ML estimates for known or invented materials (not calculations).

Within ML-r²SCAN, ZrH on ZnO(0001) is found to have an interfacial energy per unit area (γ_int) of -5.16 J/m2.
CaRe2O8 (P-3m1) was studied in ML-r2SCAN+rVV10, where its effective mass of electrons equals 2.11 m₀.
SrCaTi₂O₆ (R3) was studied in ML-r²SCAN, where its hole eff. mass equals 3.10 m₀.
Within ML-r2SCAN+rVV10, P2₁3 RuGe(110) deposited on P-1 HfZrO₄(001) [baddeleyite (001)] (remark: this method failed a lab check) is found to have a work of separation of 1.24 J/m2.
a P2/c GdTaO₄(001)/R-3m KPrO₂(10-14) stack was studied in ML-r2SCAN+rVV10 with HSE06 band edges (remark: 4f levels left out), where its valence band lineup (film measured from the substrate) equals -1.09 eV.
LiTi₆NiRu₄Au₆ (P-4m2) was studied in ML-r²SCAN, where its bulk resistivity at room temperature equals 38.6 micro-ohm cm.
a PbSnₓTi₁₋ₓO₃ (x = 0.5)/BaTiO₃ heterostructure (substrate: SrTiO₃(001)) was studied in an ML model of a dielectric-dependent hybrid + spin-orbit coupling (remark: this method failed a lab check), where its conduction band lineup (second layer measured from the first layer) equals -0.51 eV.
Zn₄(B₂O₄)(WO₄)₂·2H₂O (P2₁/c) was studied in ML-HSE06, where its estimated VBM–CBM gap equals 3.41 eV.
Within ML-r2SCAN with HSE06 band edges, a Cl_O center in Sn₇GeO₁₆ (Immm) (remark: further charges may be stable) is found to have a (+1/0) CTL above the VBM of 2.80 eV.
the In₅P₃Te₃ (2 0 1) surface (P222₁) was studied in ML-r2SCAN+rVV10, where its surface energy σ equals 0.63 J/m2.
Within ML-r²SCAN, CaMg6Sn6 (Immm) is found to have a formation energy per atom of -0.20 eV/atom.
a-Si₄₄Te₄₆S₁₀ was studied in ML-r2SCAN+rVV10 (remark: a learned potential made the glass), where its Young's modulus E equals 24.3 GPa.
A V_S⁰ center in ZnW₃S₄ (P-1) (in the sulfur-rich limit) was studied in ML-r²SCAN, where its E_f equals 3.16 eV.
Within ML-r2SCAN+rVV10, amorphous Si₀.₆₁B₀.₂₁La₀.₁₈O₀.₅₄N₀.₈₄ (remark: a learned potential made the glass) is found to have a density ρ of 3.56 g cm⁻³.
Within ML-r2SCAN+rVV10, Re₃Ir₃Co (P6₃/m) is found to have a modulus of rigidity (G) of 195 GPa.
Within ML-HSE06, Ca2BeWO6 (P21/c) is found to have a high-frequency dielectric constant ε∞ of 4.09.
Within an ML model of a dielectric-dependent hybrid + spin-orbit coupling, a KₓAg₁₋ₓNbO₃ (x = 0.5)/LaₓY₁₋ₓLuO₃ (x = 0.5) heterostructure (substrate: LaLu₀.₇₅Y₀.₂₅O₃(001)) (remark: this method failed a lab check) is found to have a valence band lineup (first layer measured from the second layer) of 0.23 eV.
Within ML-r²SCAN, CoC₂As (I-42d) is found to have a bulk elastic modulus of 189 GPa.
the Mo₃Si/6H-SiC(000-1) interface was studied in ML-r²SCAN, where its interfacial energy per unit area (γ_int) equals 2.23 J/m2.
Mg₆GaAl (P4/mmm) was studied in ML-r²SCAN, where its bulk elastic modulus equals 47.0 GPa.
Within ML-r²SCAN, Ta₂₄GaNi₄Au (P-1) is found to have an estimated VBM–CBM gap of 0.00 eV.
AlSb/In0.5Ga0.5P0.5Sb0.5 on In0.1875Ga0.8125Sb(001) was studied in ML-HSE06 + spin-orbit coupling (remark: this method failed a lab check), where its valence band lineup (first layer measured from the second layer) equals -0.20 eV.
V_Ge migration in germanium(II) fluoride (P4₂/mnm) (ion charge: 2, path: the easiest) was studied in ML-r2SCAN on a learned potential's paths, where its migration energy ΔEm equals 0.80 eV.
Within ML-r2SCAN+U, Ca₄ZnFe₃O₁₂ (Im-3m) is found to have a bulk elastic modulus of 157 GPa.